Estimates from a network trained on simulations for known or invented materials.

Task: estimate the ML-r²SCAN with HSE06 band edges result for a LaCu₂/Si (111) stack, with interfacial Se (remark: this method failed a lab check).
Answer: n-type Schottky barrier 0.4 eV

Q: What does ML-r²SCAN with HSE06 band edges give for a PtTe/diamond (100) stack (remark: this method failed a lab check)?
A: The n-type Schottky barrier is 4.2 eV.

Q: What does ML-r²SCAN with HSE06 band edges give for a V₃Sb/AlGaN₂ (0001) stack (remark: this method failed a lab check)?
A: The n-type Schottky barrier is 1.0 eV.

Task: estimate the ML-r²SCAN with HSE06 band edges result for a GdSi/α-Ga₂O₃ (0001) stack (remark: this method failed a lab check; 4f levels left out).
Answer: n-type Schottky barrier 0.0 eV